ML estimates for possibly hypothetical materials (not calculations).

With ML-r2SCAN with HSE06 band edges, we obtain for a native N interstitial in hexagonal NdN (#186) (remark: further charges may be stable; 4f levels left out) a transition level ε(0/1−) measured from the VBM of 1.24 eV.